Values estimated by a neural network for possibly hypothetical materials (not calculations):

[ML-r2SCAN+D3] amorphous As20Sb5Se75 (at.%) (remark: a learned potential made the glass): formation energy E_f = 0.0 eV per atom
[ML-r²SCAN] amorphous Si0.7Al0.24La0.06O1.35N0.34 (remark: a learned potential made the glass): formation energy E_f = -2.6 eV per atom